Surrogate-model predictions

Q: What does ML-estimated HSE06 give for Cl_{i}-Be_{Si} in zinc-blende silicon carbide?
A: The association energy (Be_{Si}⁰ + Cl_{i}¹⁺ ⇌ (Be_{Si}–Cl_{i})¹⁺, energy cost of separating the pair) is 2.21 eV.

Task: estimate the ML-HSE06 result for Mg_{Si}-Ca_{Si} in β-silicon nitride.
Answer: association energy (Ca_{Si}⁰ + Mg_{Si}¹⁻ ⇌ (Ca_{Si}–Mg_{Si})¹⁻, energy cost of separating the pair) 1.06 eV

Task: estimate the surrogate HSE06 result for Se_{O}-Al_{Zr} in HfZrO4 (HZO) [Pc] (an ordered alloy).
Answer: association energy (neutral defects, energy cost of separating the pair) 1.9 eV

Task: estimate the estimated HSE06 result for In_{Ge}-Ga_{Si} in zinc-blende SiGe (an ordered alloy).
Answer: association energy (Ga_{Si}¹⁻ + In_{Ge}¹⁻ ⇌ (Ga_{Si}–In_{Ge})²⁻, energy cost of separating the pair) -0.54 eV

Q: What does ML-predicted HSE06 give for Na_{i}-C_{O} in beta-gallia [C2/m]?
A: The association energy (C_{O}²⁺ + Na_{i}¹⁺ ⇌ (C_{O}–Na_{i})³⁺, energy cost of separating the pair) is -0.57 eV.

Task: estimate the surrogate HSE06 result for Li_{Zr}-Hf_{Zr} in monoclinic zirconium oxide.
Answer: association energy (neutral defects, energy cost of separating the pair) 0.03 eV

Task: estimate the surrogate HSE06 result for Ga on B's site next to Si on B's site in BN [F-43m].
Answer: association energy (neutral defects, energy cost of separating the pair) 0.69 eV

Task: estimate the estimated HSE06 result for Ni_{i}-H_{i} in GaAs (gallium(III) arsenide).
Answer: association energy (neutral defects, energy cost of separating the pair) 0.71 eV

Task: estimate the ML-estimated HSE06 result for Pt_{Si}-Ag_{Si} in Si (silicon).
Answer: association energy (Ag_{Si}⁰ + Pt_{Si}¹⁺ ⇌ (Ag_{Si}–Pt_{Si})¹⁺, energy cost of separating the pair) 1.46 eV

Q: What does estimated HSE06 give for S_{O}-Li_{Al} in corundum (aluminium oxide)?
A: The association energy (Li_{Al}²⁻ + S_{O}¹⁺ ⇌ (Li_{Al}–S_{O})¹⁻, energy cost of separating the pair) is 1.73 eV.

Q: What does estimated HSE06 give for Mg_{Zn}-Ga_{Zn} in InGaZnO4 (IGZO) [P2/m] (an ordered alloy)?
A: The association energy (Ga_{Zn}¹⁺ + Mg_{Zn}⁰ ⇌ (Ga_{Zn}–Mg_{Zn})¹⁺, energy cost of separating the pair) is 0 eV.

Q: What does ML-predicted HSE06 give for S_{N}-Mn_{Ga} in GaN (gallium(III) nitride)?
A: The association energy (neutral defects, energy cost of separating the pair) is 2.45 eV.